ML-r2SCAN+rVV10 predicts that MgZn3S4 (Pmn21) (temperature: 300) has a mean lattice thermal conductivity with one isotope of each element at 300 K by the Boltzmann equation in r2SCAN of 17.8 W/(m K).
ML-r2SCAN meta-GGA gives Al3Tl4In9Se20 (C2/c) (at 300 kelvin) an isotopically pure lattice thermal conductivity of 0.290 W/(m K).
ML-r2SCAN meta-GGA predicts that Pb2Pa2O7 (Cc) (temperature: 300) has a mean lattice thermal conductivity with one isotope of each element at 300 K by the Boltzmann equation in r2SCAN of 1.18 W/(m K).
ML-r2SCAN meta-GGA gives AgMgAlTe3 (Cm) (at 300 K) an isotopically pure lattice thermal conductivity of 2.44 W/(m K).
ML-r2SCAN meta-GGA gives Zn2GeTe4 (I-4) (temperature: 300) a mean lattice thermal conductivity with one isotope of each element at 300 K by the Boltzmann equation in r2SCAN of 5.0 W/(m K).
ML-r2SCAN meta-GGA predicts that Sc2MoO4(PtO4) (I-4m2) (at 300 kelvin) has an isotopically pure lattice thermal conductivity of 2.98 W/(m K).
ML-r2SCAN+rVV10 gives ErTeCl (Pmmn) (at 300 kelvin) an isotopically pure lattice thermal conductivity of 4.0 W/(m K).
ML-r2SCAN meta-GGA gives Rb2Ba4Ag2Se3S3 (P21) a mean lattice thermal conductivity with one isotope of each element at 300 K by the Boltzmann equation in r2SCAN of 0.86 W/(m K).